La2Co4GaGe3 in P-4m2 by ML-r2SCAN -> bulk modulus K 98 GPa